Estimated by a model fitted to DFT

PtIn2(111) [Fm-3m]/titanium(III) oxide (0001) [R-3c] by ML-r2SCAN+rVV10 => separation work 1.7 J/m2
zirconium digermanide (001) [Cmcm]/Bi3Se4(0001) [R-3m] by ML-r2SCAN+rVV10 => separation work 0.9 J/m2
vanadium monoboride (010) [Cmcm]/barium zincate (01-12) [P3121] by ML-r2SCAN+rVV10 (remark: this method failed a lab check: work of separation) => separation work 2.4 J/m2
mercury polonide (100) [Fm-3m]/lead sulfide (100) [Fm-3m] by ML-r2SCAN+rVV10 (remark: this method failed a lab check: work of separation) => separation work 0.7 J/m2
cobalt aluminide (110) [Pm-3m]/potassium telluride (111) [Fm-3m] by ML-r2SCAN+rVV10 (remark: this method failed a lab check: work of separation) => separation work 0.3 J/m2
palladium(100) [Fm-3m]/rhenium(10-10) [P63/mmc] by ML-r2SCAN+rVV10 => separation work 5.1 J/m2
Rh(111) on Zr-ended SrZrO3(010) (orthorhombic perovskite structure) by ML-r2SCAN+rVV10 (remark: this method failed a lab check: a work of adhesion's change between two substrates) => ideal work of separation (W_sep) 1.6 J/m2
magnesium(10-11) [P63/mmc]/CaGa2As2(11-20) [R-3m] by ML-r2SCAN+rVV10 (remark: this method failed a lab check: work of separation) => separation work 1.2 J/m2
Hf3Te2(001) [I4/mmm]/gadolinium niobate (010) [C2/c] by ML-r2SCAN+rVV10 (remark: this method failed a lab check: work of separation) => separation work 0.4 J/m2
MnGa(001) [P4/mmm]/trichromium silicide (100) [Pm-3n] by ML-r2SCAN+rVV10 => separation work 4.4 J/m2
ZnPdF6(0001) [R-3]/RuGa2(001) [Fddd] by ML-r2SCAN+rVV10 => separation work 3.1 J/m2
beryllium(10-11) [P63/mmc]/dicalcium germanide (001) [Pnma] by ML-r2SCAN+rVV10 (remark: this method failed a lab check: work of separation) => separation work 1.6 J/m2
tungsten disilicide (101) [I4/mmm]/BaMoO3(110) [Pm-3m] by ML-r2SCAN+rVV10 => separation work 1.8 J/m2
P63/mmc Cd(10-10) on Fm-3m Fe3Al(110) by ML-r2SCAN+rVV10 => separation work 2.2 J/m2
aluminum(111)/O-terminated delafossite-type PdCoO2(0001) interface by ML-r2SCAN+rVV10 (remark: this method has passed no lab check, and failed one on pairs that react) => ideal work of separation (W_sep) 4.6 J/m2
SmRh(100) [Pm-3m]/zirconia(100) [Pca21] by ML-r2SCAN+rVV10 (remark: this method failed a lab check: work of separation) => separation work 2.3 J/m2